# A fitted model's guesses for possibly hypothetical materials (not first-principles results)

ML-r2SCAN predicts that the VLa–a-HfO₂ interface (remark: a learned potential made the glass; this method failed a lab check) has an effective work function of 3.29 eV.